Machine-learning estimates for materials that may not exist:

ML-r²SCAN+U run on BaMg₂Fe₂O₆ in I4/mmm, tetragonal, at T = 300 K finished: lattice thermal conductivity = 5 W/(m K)